Estimates for ideal, clean interfaces

{"compound": "Lu(0001) grown on Pt₂Ge₃(100)", "method": "ML-predicted r2SCAN+rVV10", "work of separation [J/m²]": 3.88}
{"compound": "V₂GaC(10-10) grown on Ba₂ZnN₂(110)", "method": "ML-predicted r2SCAN+rVV10", "remark": "this method failed a lab check: work of separation", "work of separation [J/m²]": 1.31}
{"compound": "I-42d CdSnAs2(100) on Pnnm CaCl2(010)", "method": "ML-predicted r2SCAN+rVV10", "work of separation [J/m²]": 0.33}
{"compound": "Ni₃Si(100) grown on Er(10-10)", "method": "ML-predicted r2SCAN+rVV10", "work of separation [J/m²]": 4.07}
{"compound": "YGe(001) grown on LaRu₂(100)", "method": "ML-predicted r2SCAN+rVV10", "work of separation [J/m²]": 2.44}
{"compound": "WC(11-20) grown on Rb₂PtCl₆(110)", "method": "ML-predicted r2SCAN+rVV10", "remark": "this method failed a lab check: work of separation", "work of separation [J/m²]": 1.2}
{"compound": "Ni₅Ge₃(110) grown on MnAs(10-10)", "method": "ML-predicted r2SCAN+rVV10", "work of separation [J/m²]": 2.12}
{"compound": "Ti₃AlC(100) grown on RbYS₂(0001)", "method": "ML-predicted r2SCAN+rVV10", "remark": "this method failed a lab check: work of separation", "work of separation [J/m²]": 0.26}
{"compound": "Zn(0001)/SrO-terminated SrTiO₃(001)", "method": "ML-predicted r2SCAN+rVV10", "remark": "this method failed a lab check: a work of adhesion's change between two substrates", "work of separation [J/m²]": 0.66}
{"compound": "TiSi₂(010) (Cmcm) grown on ScB₂(11-20)", "method": "ML-predicted r2SCAN+rVV10", "work of separation [J/m²]": 3.35}
{"compound": "TaAs₂(10-1) grown on Ca(111)", "method": "ML-predicted r2SCAN+rVV10", "work of separation [J/m²]": 2.3}
{"compound": "Ag₂SO₄(001) grown on LiO(10-10)", "method": "ML-predicted r2SCAN+rVV10", "work of separation [J/m²]": 0.47}